{"compound": "zinc silicon nitride", "space_group": "Pna2_1", "system": "substitutional arsenic on the nitrogen site", "method": "ML-r²SCAN with HSE06 band edges", "remark": "further charges may be stable", "(0/-1) CTL above the VBM [eV]": 4.69}
{"compound": "GaNaSe2", "space_group": "Cc", "system": "selenium on the gallium site", "method": "ML-r²SCAN+rVV10 with HSE06 band edges", "remark": "further charges may be stable", "(0/-1) CTL above the VBM [eV]": 1.23}
{"compound": "Zn2CaAs2", "space_group": "Pnma", "system": "calcium monovacancy", "method": "ML-HSE06", "remark": "further charges may be stable", "(0/-1) CTL above the VBM [eV]": 0.02}
{"compound": "GaTaO4", "space_group": "P2/c", "system": "Se on Ta's site", "method": "ML-HSE06", "remark": "further charges may be stable", "(0/-1) CTL above the VBM [eV]": 3.14}
{"compound": "SnZn2GeSe4S", "space_group": "P2", "system": "germanium monovacancy", "method": "ML-HSE06", "remark": "further charges may be stable", "(0/-1) CTL above the VBM [eV]": 0.82}
{"compound": "FeTaNbO6", "space_group": "P42nm", "system": "Ce on Fe's site", "method": "ML-r²SCAN+rVV10 with HSE06 band edges", "remark": "further charges may be stable", "(0/-1) CTL above the VBM [eV]": 2.36}
{"compound": "Ge18TeAs7P18Se10", "space_group": "P-1", "system": "interstitial hydrogen", "method": "ML-r²SCAN with HSE06 band edges", "remark": "further charges may be stable", "(0/-1) CTL above the VBM [eV]": 0.55}
{"compound": "SnAg2Te2Se", "space_group": "Cmc2_1", "system": "tin monovacancy", "method": "ML-HSE06", "remark": "further charges may be stable", "(0/-1) CTL above the VBM [eV]": 0.28}
{"compound": "topaz-type Al2GeO4F2", "system": "substitutional carbon on the oxygen site", "method": "ML-HSE06", "remark": "further charges may be stable", "(0/-1) CTL above the VBM [eV]": 4.16}
{"compound": "V2ZnAg2BaO8", "space_group": "P-3", "system": "substitutional fluorine on the zinc site", "method": "ML-r²SCAN with HSE06 band edges", "remark": "further charges may be stable", "(0/-1) CTL above the VBM [eV]": 1.25}
{"compound": "NbSr2N3", "space_group": "C2/c", "system": "substitutional tungsten on the niobium site", "method": "ML-HSE06", "remark": "further charges may be stable", "(0/-1) CTL above the VBM [eV]": 3.11}
{"compound": "Sr6Pd5O15", "space_group": "C2", "system": "Cl on O's site", "method": "ML-HSE06", "remark": "further charges may be stable", "(0/-1) CTL above the VBM [eV]": 1.72}
{"compound": "Zn2SiS4", "space_group": "Pnma", "system": "sulfur on the silicon site", "method": "ML-HSE06", "remark": "further charges may be stable", "(0/-1) CTL above the VBM [eV]": 2.19}
{"compound": "V2GaBiO8", "space_group": "P-3m1", "system": "substitutional silicon on the vanadium site", "method": "ML-r²SCAN with HSE06 band edges", "remark": "further charges may be stable", "(0/-1) CTL above the VBM [eV]": 0.96}
{"compound": "tungsten sulfide selenide", "space_group": "P6_3mc", "system": "substitutional nitrogen on the selenium site", "method": "ML-r²SCAN+rVV10 with HSE06 band edges", "remark": "further charges may be stable", "(0/-1) CTL above the VBM [eV]": 0.20}
{"compound": "monoclinic chromous sulfide", "system": "chromium monovacancy", "method": "ML-r²SCAN+rVV10 with HSE06 band edges", "remark": "further charges may be stable", "(0/-1) CTL above the VBM [eV]": 0.70}
{"compound": "LiVO2", "space_group": "R3m", "system": "O vacancy", "method": "ML-HSE06", "remark": "further charges may be stable", "(0/-1) CTL above the VBM [eV]": 2.11}
{"compound": "AlVO4", "space_group": "I-4", "system": "Mg on Al's site", "method": "ML-r²SCAN with HSE06 band edges", "remark": "further charges may be stable", "(0/-1) CTL above the VBM [eV]": 1.75}
{"compound": "Al2GeSe", "space_group": "I-42d", "system": "substitutional beryllium on the aluminum site", "method": "ML-r²SCAN with HSE06 band edges", "remark": "further charges may be stable", "(0/-1) CTL above the VBM [eV]": 0.53}
{"compound": "ScRbS2", "space_group": "P6_3/mmc", "system": "sulfur monovacancy", "method": "ML-DD-RSH-CAM", "remark": "further charges may be stable", "(0/-1) CTL above the VBM [eV]": 3.48}
{"compound": "tellurium(VI) oxide", "space_group": "R-3c", "system": "substitutional nickel on the tellurium site", "method": "ML-r²SCAN with HSE06 band edges", "remark": "further charges may be stable", "(0/-1) CTL above the VBM [eV]": 1.23}
{"compound": "InSb3O9", "space_group": "P2_1/m", "system": "substitutional nitrogen on the oxygen site", "method": "ML-HSE06", "remark": "further charges may be stable", "(0/-1) CTL above the VBM [eV]": 2.20}
{"compound": "CH10AlFN2O6P2", "space_group": "Cmcm", "system": "oxygen on the fluorine site", "method": "ML-HSE06", "remark": "further charges may be stable", "(0/-1) CTL above the VBM [eV]": 2.67}
{"compound": "NbAlSr4O8", "space_group": "P2_1/c", "system": "substitutional tungsten on the niobium site", "method": "ML-r²SCAN with HSE06 band edges", "remark": "further charges may be stable", "(0/-1) CTL above the VBM [eV]": 4.26}
{"compound": "Zn2Ge2As3P", "space_group": "C2", "system": "substitutional indium on the germanium site", "method": "ML-r²SCAN with HSE06 band edges", "remark": "further charges may be stable", "(0/-1) CTL above the VBM [eV]": 0.00}
{"compound": "PtF4", "space_group": "Fdd2", "system": "Pm on Pt's site", "method": "ML-r²SCAN with HSE06 band edges", "remark": "further charges may be stable; 4f levels left out", "(0/-1) CTL above the VBM [eV]": 1.33}
{"compound": "ordered Mg0.75Hg0.25S", "space_group": "Cmm2", "system": "substitutional antimony on the sulfur site", "method": "ML-HSE06", "remark": "further charges may be stable", "(0/-1) CTL above the VBM [eV]": 1.87}
{"compound": "RbBS3", "space_group": "P2_1/c", "system": "substitutional nitrogen on the sulfur site", "method": "ML-HSE06", "remark": "further charges may be stable", "(0/-1) CTL above the VBM [eV]": 1.26}
{"compound": "MgCu2SiTe3S", "space_group": "Cm", "system": "silicon monovacancy", "method": "ML-r²SCAN+rVV10 with HSE06 band edges", "remark": "further charges may be stable", "(0/-1) CTL above the VBM [eV]": 0.66}
{"compound": "In7AlAs8", "space_group": "F-43m", "system": "C on As's site", "method": "ML-HSE06", "remark": "further charges may be stable", "(0/-1) CTL above the VBM [eV]": 0.03}
{"compound": "IrAs3", "space_group": "Im-3", "system": "Sn on As's site", "method": "ML-DD-RSH-CAM", "remark": "further charges may be stable", "(0/-1) CTL above the VBM [eV]": 0.00}
{"compound": "Y2BaSi3O10", "space_group": "P2_1/m", "system": "barium on the oxygen site", "method": "ML-DD-RSH-CAM", "remark": "further charges may be stable", "(0/-1) CTL above the VBM [eV]": 7.01}